Estimates for ideal, clean interfaces

estimated r²SCAN+rVV10 run on PdAs2(110) [Pa-3] deposited on VB(010) [Cmcm] finished: work of interfacial separation = 3.58 J m-2
estimated r²SCAN+rVV10 run on Pd(111) [Fm-3m] deposited on TiAl(110) [P4/mmm] finished: work of interfacial separation = 4.7 J m-2
estimated r²SCAN+rVV10 run on I4/mmm In(001) on I41/a SrZnF4(001) (remark: this method failed a lab check: work of separation) finished: work of interfacial separation = 0.3 J m-2
estimated r²SCAN+rVV10 run on Nb4N5(100) [I4/m] deposited on Er(0001) [P63/mmc] finished: work of interfacial separation = 3.66 J m-2
estimated r²SCAN+rVV10 run on I41/amd Mo2N(001) on Fm-3m Ar(100) (remark: this method failed a lab check: work of separation) finished: work of interfacial separation = 0.26 J m-2
estimated r²SCAN+rVV10 run on Cmcm NiB(111) on Pnnm NiSb2(110) finished: work of interfacial separation = 2.23 J m-2
estimated r²SCAN+rVV10 run on PrOI(001) [P4/nmm] deposited on BaTiO3(11-20) [R3m] finished: work of interfacial separation = 0.27 J m-2
estimated r²SCAN+rVV10 run on TiW(100) [Fd-3m] [bcc (100)] deposited on SrO2(001) [I4/mmm] (remark: this method failed a lab check: work of separation) finished: work of interfacial separation = 6.78 J m-2